Estimated by a model fitted to DFT

Si-terminated W₅Si₃(110) with a Cd(0001) overlayer was studied in ML-r2SCAN+rVV10 (remark: this method has passed no lab check, and failed one on pairs that react), where its work of separation equals 1.4 J/m².

Within ML-r2SCAN+rVV10, LaGa₂(0001) (P6/mmm) grown on InGaZnO₄(112̄0) (R3m) (remark: this method failed a lab check: work of separation) is found to have a work of separation of 2.8 J/m².

Within ML-r2SCAN+rVV10, NbC(100) (Fm3̄m) grown on Ti₄O₅(101) (I4/m) is found to have a work of separation of 3.2 J/m².

Ti₃AlC(100) (Pm3̄m) grown on NaMgAs(101) (P4/nmm) was studied in ML-r2SCAN+rVV10 (remark: this method failed a lab check: work of separation), where its work of separation equals 1.5 J/m².